Neural-network predictions for known or invented materials (not first-principles results).

orthorhombic HfGeTe4 (010)/cubic BaF2 (111) interface, lattice match 2 by ML-r²SCAN+rVV10 with HSE06 band edges -> hole barrier from HfGeTe4 into BaF2 4.51 eV
Fd-3m Ge(110) on C2/m MnPS3(001) by ML-r²SCAN+rVV10 with HSE06 band edges -> hole barrier from Ge into MnPS3 2.14 eV